1. Cs₃Tl₃(PO₄)₄ in C2/c, No. 15: ML-r2SCAN+SOC SOC-induced conduction-band spin splitting 0 meV
2. C13H8F2O in C2/c: ML-r2SCAN+SOC SOC-induced conduction-band spin splitting 0 meV
3. tungsten nitride trichloride in P1̄, No. 2: ML-r2SCAN+SOC SOC-induced conduction-band spin splitting 0 meV
4. Cs(H₂S)(SH) in P1̄, No. 2: ML-r2SCAN+SOC SOC-induced conduction-band spin splitting 0 meV
5. Mg₁₅Te₁₀Se₃S₂ in Cc, No. 9: ML-r2SCAN+SOC SOC-induced conduction-band spin splitting 0 meV
6. Y₂₅GaO₃₉ in P1, No. 1: ML-r2SCAN+SOC SOC-induced conduction-band spin splitting 0 meV
7. KBaAlF₆ in Imma, No. 74: ML-r2SCAN+SOC SOC-induced conduction-band spin splitting 0 meV
8. MgNi₂O₃ in Cmc2₁, No. 36: ML-r2SCAN+SOC SOC-induced conduction-band spin splitting 0 meV
9. C₆H₇Br₂N in P2₁/c, No. 14: ML-r2SCAN+SOC SOC-induced conduction-band spin splitting 0 meV
10. MgSnSi2O6 in Cmcm: ML-r2SCAN+SOC SOC-induced conduction-band spin splitting 0 meV
11. K₂BeBr₄ in P2₁/m, No. 11: ML-r2SCAN+SOC SOC-induced conduction-band spin splitting 0 meV
12. Ba₃Ti₂O₇ in Fmm2, No. 42: ML-r2SCAN+SOC SOC-induced conduction-band spin splitting 0 meV